Predictions of a model fitted to DFT for possibly hypothetical materials (not first-principles results):

Formula & Space group & Theory & Electronic dielectric constant \\
\hline
Ag2 S6 U1 Y2 & Cc, #9 & ML-r²SCAN & 6.8 \\